formula	symmetry	method	E_form [eV per atom]
La11Co2Sn3Ge5	I4/mmm	ML-r²SCAN	-0.79